Surrogate-model predictions

compound; method; remark; result
P42/mnm RuIn3(101) on P-4m2 AlInP2(100) [zincblende (110)]; ML-estimated r2SCAN+rVV10; -; work of separation per unit area 1.6 J/m^2
film of cubic TmTl (100) on hexagonal BaAg5 (11-21); ML-estimated r2SCAN+rVV10; -; work of separation per unit area 2.1 J/m^2
film of rhombohedral Mo3Te4 (10-11) on rhombohedral AlF3 (01-12); ML-estimated r2SCAN+rVV10; this method failed a lab check: work of separation; work of separation per unit area 0.4 J/m^2
Hf(0001) on Si2N2O(110) (sinoite structure); ML-estimated r2SCAN+rVV10; this method failed its lab check; interface separation energy 2.8 J/m^2
film of rhombohedral SrZrN2 (10-14) on rhombohedral AlF3 (11-20); ML-estimated r2SCAN+rVV10; -; work of separation per unit area 0.7 J/m^2
Pbcn Mo2C(010) on P63/mmc Os(0001); ML-estimated r2SCAN+rVV10; -; work of separation per unit area 5.4 J/m^2
film of tetragonal ZrH2 (101) on cubic Au (110); ML-estimated r2SCAN+rVV10; -; work of separation per unit area 2.5 J/m^2
film of cubic Fe3Si (100) on tetragonal CuAu (101); ML-estimated r2SCAN+rVV10; -; work of separation per unit area 3.3 J/m^2